formula & space group & system & theory & remark & result \\
\hline
hexagonal gallium(II) sulfide (0001) deposited on cubic silicon(111) & - & - & ML-r2SCAN+rVV10 with HSE06 band edges & - & valence band lineup (film measured from the substrate) -0.81 eV \\
monolayer tungsten disulfide on a titanium nitride (100) electrode & - & - & ML-r2SCAN+rVV10 & - & unrelaxed work of adhesion 0.66 J/m2 \\
O6RuTiYb & P-1 & - & ML-r2SCAN & - & CBM effective mass 23.8 m0 \\
amorphous strontium-carbon-nitrogen (19 at.% Sr, 49 at.% C and 32 at.% N, 2.565 g/cm3) & - & - & ML-r2SCAN+rVV10 & a learned potential made the glass & ΔEf -0.58 eV atom⁻¹ \\
AgZn6Ga & R3 & - & ML-r2SCAN & - & intraband plasma frequency 6.94 eV \\
SrIrGa & P4/nmm & (001) surface & ML-r2SCAN+rVV10 & - & vacuum work function 2.40 eV \\
Pm-3m ScPd3(100) on Cmcm SnSe(010) & - & - & ML-r2SCAN+rVV10 with HSE06 band edges & this method failed a lab check & electron Schottky barrier 0.02 eV \\
Ba2O3Pb(100) slab & P-1 & - & ML-r2SCAN & - & valence band maximum below the vacuum level 4.20 eV \\